Estimates for ideal, clean interfaces

{"formula": "Nb3Si2(111) [P4/mbm] deposited on MoO2(010) [P21/c]", "xc": "ML-estimated r²SCAN+rVV10", "W_sep [J m-2]": 2.65}